Learned estimates of DFT results for possibly hypothetical materials (not calculations)

AgScGeSe3 in No. 9, vacant scandium site (Va_Sc), growth conditions most conducive to defect formation by ML-r2SCAN with HSE06 band edges (remark: further charges may be stable) → formation energy E_f of the defect with charge -1 for a Fermi level at the top of the valence band 1.84 eV
Ba2Mg(BO3)2 in No. 166, vacant magnesium site (Va_Mg), growth conditions most conducive to defect formation by ML-r2SCAN with HSE06 band edges (remark: further charges may be stable) → formation energy E_f of the defect with charge -1 for a Fermi level at the top of the valence band 4.66 eV
CuZn2AlS4 in No. 121, nickel on the zinc site (Ni_Zn), growth conditions most conducive to defect formation by ML-r2SCAN with HSE06 band edges (remark: further charges may be stable) → formation energy E_f of the defect with charge -1 for a Fermi level at the top of the valence band 2.11 eV
Ag2InAlTe4 in I-4, Br on Te's site, in the growth that favours it most by ML-r2SCAN+rVV10 with HSE06 band edges (remark: further charges may be stable) → formation energy E_f of the defect with charge -1 for a Fermi level at the top of the valence band 2.61 eV
Mg3TeSe2 in No. 9, vacant magnesium site (Va_Mg), growth conditions most conducive to defect formation by ML-r2SCAN+rVV10 with HSE06 band edges (remark: further charges may be stable) → formation energy E_f of the defect with charge -1 for a Fermi level at the top of the valence band 3.52 eV
Ca2AuSb in No. 225, oxygen on the antimony site (O_Sb), growth conditions most conducive to defect formation by ML-r2SCAN+rVV10 with HSE06 band edges (remark: further charges may be stable) → formation energy E_f of the defect with charge -1 for a Fermi level at the top of the valence band 2.70 eV
SrSiO2(OH)2 in No. 43, vacant oxygen site (Va_O), growth conditions most conducive to defect formation by ML-r2SCAN with HSE06 band edges (remark: further charges may be stable) → formation energy E_f of the defect with charge -1 for a Fermi level at the top of the valence band 8.51 eV
P2Te2O9 in Cc, interstitial H, in the growth that favours it most by ML-r2SCAN with HSE06 band edges (remark: further charges may be stable) → formation energy E_f of the defect with charge -1 for a Fermi level at the top of the valence band 5.25 eV
Nd2Sn2O7 in Fd-3m, Cr on Sn's site, in the growth that favours it most by ML-r2SCAN with HSE06 band edges (remark: further charges may be stable) → formation energy E_f of the defect with charge -1 for a Fermi level at the top of the valence band 3.09 eV
HgZnSe2 in No. 115, lithium on the zinc site (Li_Zn), growth conditions most conducive to defect formation by ML-r2SCAN+rVV10 with HSE06 band edges (remark: further charges may be stable) → formation energy E_f of the defect with charge -1 for a Fermi level at the top of the valence band 0.65 eV
spinel magnesium orthogermanate, nitrogen on the oxygen site (N_O), growth conditions most conducive to defect formation by ML-r2SCAN with HSE06 band edges (remark: further charges may be stable) → formation energy E_f of the defect with charge -1 for a Fermi level at the top of the valence band 6.39 eV
HfMo2O8 (hafnium molybdate) in No. 15, vacant hafnium site (Va_Hf), growth conditions most conducive to defect formation by ML-r2SCAN with HSE06 band edges (remark: further charges may be stable) → formation energy E_f of the defect with charge -1 for a Fermi level at the top of the valence band 9.65 eV
In2TiO5 in Pnma, Sn on O's site, in the growth that favours it most by ML-r2SCAN with HSE06 band edges (remark: further charges may be stable) → formation energy E_f of the defect with charge -1 for a Fermi level at the top of the valence band 7.45 eV
Cu2B2SeS3 in C2, Si on B's site, in the growth that favours it most by ML-r2SCAN with HSE06 band edges (remark: further charges may be stable) → formation energy E_f of the defect with charge -1 for a Fermi level at the top of the valence band 4.68 eV
In(SO3)(OH) in P-1, N on O's site, in the growth that favours it most by ML-r2SCAN with HSE06 band edges (remark: further charges may be stable) → formation energy E_f of the defect with charge -1 for a Fermi level at the top of the valence band 5.59 eV
TiSn3O8 in No. 71, aluminum on the tin site (Al_Sn), growth conditions most conducive to defect formation by ML-r2SCAN with HSE06 band edges (remark: further charges may be stable) → formation energy E_f of the defect with charge -1 for a Fermi level at the top of the valence band 2.60 eV
Zn3BeTe4 in No. 215, tin on the zinc site (Sn_Zn), growth conditions most conducive to defect formation by ML-r2SCAN+rVV10 with HSE06 band edges (remark: further charges may be stable) → formation energy E_f of the defect with charge -1 for a Fermi level at the top of the valence band 3.83 eV
Sr3Ga2S6 in No. 15, hydrogen at an interstitial site (H_i), growth conditions most conducive to defect formation by ML-r2SCAN with HSE06 band edges (remark: further charges may be stable) → formation energy E_f of the defect with charge -1 for a Fermi level at the top of the valence band 3.58 eV
CuP10 in P-1, interstitial H, in the growth that favours it most by ML-r2SCAN+rVV10 with HSE06 band edges (remark: further charges may be stable) → formation energy E_f of the defect with charge -1 for a Fermi level at the top of the valence band 2.78 eV
CaMg3(CO3)4 in R32, F on O's site, in the growth that favours it most by ML-r2SCAN with HSE06 band edges (remark: further charges may be stable) → formation energy E_f of the defect with charge -1 for a Fermi level at the top of the valence band 6.89 eV
FeGa2Se4 in No. 111, chlorine on the selenium site (Cl_Se), growth conditions most conducive to defect formation by ML-r2SCAN with HSE06 band edges (remark: further charges may be stable) → formation energy E_f of the defect with charge -1 for a Fermi level at the top of the valence band 2.99 eV
La2CrRuO6 in P21/c, Dy on Ru's site, in the growth that favours it most by ML-r2SCAN with HSE06 band edges (remark: further charges may be stable) → formation energy E_f of the defect with charge -1 for a Fermi level at the top of the valence band 2.85 eV
ZnRh2Se4 in Fd-3m, Er on Zn's site, in the growth that favours it most by ML-r2SCAN with HSE06 band edges (remark: further charges may be stable) → formation energy E_f of the defect with charge -1 for a Fermi level at the top of the valence band 3.81 eV
LiCuAl2S4 in No. 121, copper on the lithium site (Cu_Li), growth conditions most conducive to defect formation by ML-r2SCAN with HSE06 band edges (remark: further charges may be stable) → formation energy E_f of the defect with charge -1 for a Fermi level at the top of the valence band 3.30 eV